Surrogate-model predictions

P63/mmc WB2(0001) on Pm-3m PdCu3(111); ML-predicted r²SCAN+rVV10; interfacial work of separation 4.37 J m⁻²